Predictions of a model fitted to DFT (not first-principles results):

CdSnSeO6 (space group P-31c) was studied in ML-r²SCAN (remark: without LO-TO splitting), where its top optical phonon equals 718 cm-1. Ta$_{5}$Y$_{11}$O$_{28}$ (space group C2/m) was studied in ML-r²SCAN, where its mean electron mass equals 4.0 m_e. Within ML-r²SCAN, Tc$_{3}$KAs$_{2}$ (space group P4/m) is found to have a shear modulus of 26.2 GPa. Ta$_{0.6}$Al$_{0.19}$Zr$_{0.17}$Ba$_{0.04}$O$_{x}$ glass was studied in ML-r2SCAN+rVV10 (remark: a learned potential made the glass), where its density equals 6.65 g/cm³.